Approximate values from a learned model (not calculations)

Within ML-r²SCAN, the a-SiO2/a-HfO2 heterostructure with a ternary oxide interlayer of 75 cation% Li and 25 cation% Dy (remark: a learned potential made the glass; this method failed a lab check; the HfO2 is largely crystalline) is found to have a threshold voltage shift ΔVth of -0.763 V.